Machine-learning estimates, not calculations

## bcc W (100)/Cu$_{3}$TaSe$_{4}$ (100) interface
ML-predicted r²SCAN+rVV10 results
remark: this method failed a lab check: work of separation
work of separation: 2.22 J/m²

## NiB (010)/ThGe (100) interface
ML-predicted r²SCAN+rVV10 results
work of separation: 2.83 J/m²

## NiSb (10$\bar{1}$1)/TiRu (100) interface
ML-predicted r²SCAN+rVV10 results
work of separation: 4.05 J/m²

## Hf$_{2}$Te (100)/NdZn (110) interface
ML-predicted r²SCAN+rVV10 results
work of separation: 1.91 J/m²

## Ti$_{5}$Si$_{3}$ (10$\bar{1}$0)/HfO$_{2}$ (011) (Pbca) interface
ML-predicted r²SCAN+rVV10 results
remark: this method failed a lab check: work of separation
work of separation: 2.37 J/m²

## Cd (0001)/tetragonal ZrO$_{2}$ (001) interface
ML-predicted r²SCAN+rVV10 results
remark: this method failed a lab check: work of separation
work of separation: 0.55 J/m²

## Cu (100)/PbS (111) interface
ML-predicted r²SCAN+rVV10 results
remark: this method failed a lab check: work of separation
work of separation: 0.77 J/m²

## HoRh (100)/LaGa$_{2}$ (10$\bar{1}$2) interface
ML-predicted r²SCAN+rVV10 results
work of separation: 3.35 J/m²

## Ta (110)/In (110) interface
ML-predicted r²SCAN+rVV10 results
work of separation: 2.72 J/m²

## HfTe$_{2}$ (0001)/Ti$_{3}$InN (111) interface
ML-predicted r²SCAN+rVV10 results
work of separation: 1.13 J/m²

## NbSb$_{2}$ (001)/YB$_{12}$ (100) interface
ML-predicted r²SCAN+rVV10 results
work of separation: 3.5 J/m²

## K (110) deposited on wolframite-structured InTaO$_{4}$ ($\bar{1}$11)
ML-predicted r²SCAN+rVV10 results
remark: this method failed a lab check: a work of adhesion's change between two substrates
work of separation: 0.99 J/m²

## I4/mcm CuAl2(110) on Fm-3m SrCl2(111)
ML-predicted r²SCAN+rVV10 results
remark: this method failed a lab check: work of separation
work of separation: 0.41 J/m²

## P-421c Pd4Se(100) on Pm-3m MgPd(111)
ML-predicted r²SCAN+rVV10 results
work of separation: 3.37 J/m²

## MgAg (111)/SnSe (100) (Pnma) interface
ML-predicted r²SCAN+rVV10 results
remark: this method failed a lab check: work of separation
work of separation: 0.91 J/m²

## Ta$_{2}$B (001)/RbN$_{3}$ (112) interface
ML-predicted r²SCAN+rVV10 results
remark: this method failed a lab check: work of separation
work of separation: 0.72 J/m²

## Cmmm CdUO4(010) on C2/c SrSiO3(11-1)
ML-predicted r²SCAN+rVV10 results
work of separation: 0.94 J/m²

## FeSn (20$\bar{2}$1)/monoclinic MoO$_{2}$ (010) interface
ML-predicted r²SCAN+rVV10 results
work of separation: 1.34 J/m²

## NbIr (101)/MgB$_{9}$N (0001) interface
ML-predicted r²SCAN+rVV10 results
remark: this method failed a lab check: work of separation
work of separation: 5 J/m²

## HgPo (110)/SrTa$_{2}$O$_{6}$ (001) interface
ML-predicted r²SCAN+rVV10 results
remark: this method failed a lab check: work of separation
work of separation: 0.55 J/m²

## Pnma Pt2Ge3(001) on P6/mmm CoSn(10-10)
ML-predicted r²SCAN+rVV10 results
work of separation: 2.48 J/m²

## WC (10$\bar{1}$0)/Na$_{3}$P (10$\bar{1}$0) interface
ML-predicted r²SCAN+rVV10 results
remark: this method failed a lab check: work of separation
work of separation: 0.94 J/m²

## CrB (111)/Ca (111) interface
ML-predicted r²SCAN+rVV10 results
work of separation: 2.51 J/m²

## LaCuO$_{3}$ (01$\bar{1}$2)/NbAs (001) interface
ML-predicted r²SCAN+rVV10 results
work of separation: 6.67 J/m²